Estimated by a model fitted to DFT

Within ML-HSE06, vacancy-mediated vanadium diffusion on the silicon sublattice in 3C-SiC (singly positive) is found to have a migration barrier of 6.18 eV.
Sr on the Ga site paired with a Ta atom occupying a Ga site in β-Ga2O3 (C2/m) was studied in ML-predicted HSE06, where its binding energy (positive if they attract) (Sr_Ga(-1) + Ta_Ga(+1) → Sr_Ga–Ta_Ga(0)) equals 0.49 eV.
Within estimated HSE06, Ti on Hf's site next to interstitial K in ferroelectric orthorhombic HfO2 is found to have a E_B (neutral) of 2.73 eV.
Within surrogate HSE06, the Te_O-Zr_Al complex in θ-Al2O3 (remark: shallow levels aren't counted) is found to have a ε(+1/0) above the valence band maximum of 5.15 eV.
The nearest-neighbour pair of the Ti monovacancy and the As_Ti substitutional defect in rutile (TiO2) was studied in ML-HSE06, where its binding energy in the neutral charge state equals 1.82 eV.
One Ge atom in place of a host Si atom directly beside the Ca-on-Si substitution in alpha-quartz SiO2 was studied in estimated HSE06, where its complex binding energy for total charge -1 equals 0.2 eV.
Within surrogate HSE06, a nearest-neighbor pair of a Co_i interstitial and Ag in place of one Zr atom in HfZrO4 (Pc) (an ordered alloy) (remark: shallow levels aren't counted) is found to have a (-2/-3) level measured from the valence band maximum of 4.63 eV.
Within ML-estimated HSE06, Be on Ga's site next to Si on N's site in wurtzite GaN (P63mc) (remark: shallow levels aren't counted) is found to have a transition level above valence band (+2/0) of 1.09 eV.